Estimates for ideal, clean interfaces

Within ML-r2SCAN+rVV10, Cmcm ScGe(001) on P-6m2 WN(10-10) is found to have a W_sep of 1.79 J m⁻².
Within ML-r2SCAN+rVV10, AgMg(110) on Al-ended Ti2AlC(0001) (211 MAX structure) (remark: this method has passed no lab check, and failed one on pairs that react) is found to have a W_sep of 2.15 J m⁻².
cubic Fe(111)/CaFe2O4-type SrY2O4(100) was studied in ML-r2SCAN+rVV10 (remark: this method failed a lab check: work of separation), where its W_sep equals 0.93 J m⁻².
Within ML-r2SCAN+rVV10, CsCl-type TbZn(110)/cubic RbBr(100) (remark: this method failed a lab check: work of separation) is found to have a W_sep of 0.52 J m⁻².
Within ML-r2SCAN+rVV10, Pmc21 AlInN2(100) [wurtzite (11-20)] on Pnma CaSnO3(010) is found to have a W_sep of 3.14 J m⁻².
Within ML-r2SCAN+rVV10, cubic GaP(110)/PbFCl-type NdOCl(001) is found to have a W_sep of 0.27 J m⁻².
Within ML-r2SCAN+rVV10, fcc Pt(110)/rhombohedral BiAlO3(11-20) (remark: this method failed a lab check: work of separation) is found to have a W_sep of 1.94 J m⁻².
β-K2SO4(100)/rhombohedral GeSb2Te4(0001) was studied in ML-r2SCAN+rVV10, where its W_sep equals 0.16 J m⁻².
Within ML-r2SCAN+rVV10, Fm-3m InTe(111) on P63/mmc GaSe(0001) (remark: this method failed a lab check: work of separation) is found to have a W_sep of 0.25 J m⁻².
orthorhombic YGe3(021)/hexagonal Co(10-10) was studied in ML-r2SCAN+rVV10, where its W_sep equals 3.05 J m⁻².
antifluorite K2S(110)/tetragonal AlInAs2(100) [zincblende (110)] was studied in ML-r2SCAN+rVV10, where its W_sep equals 0.75 J m⁻².
C15 ZrW2(110)/cubic Cu3Au(110) was studied in ML-r2SCAN+rVV10, where its W_sep equals 4.61 J m⁻².
Within ML-r2SCAN+rVV10, bcc Na(111)/orthorhombic ZrPtGe(101) is found to have a W_sep of 1.42 J m⁻².
α-Pt2Si(100)/tetragonal BaCu2O2(100) was studied in ML-r2SCAN+rVV10 (remark: this method failed a lab check: work of separation), where its W_sep equals 1.49 J m⁻².
Within ML-r2SCAN+rVV10, P-3m1 TiS2(0001) on I-42d SiO2(110) is found to have a W_sep of 0.31 J m⁻².
Cmcm CaSO4(010) on Pnnm OsSb2(101) was studied in ML-r2SCAN+rVV10, where its W_sep equals 0.36 J m⁻².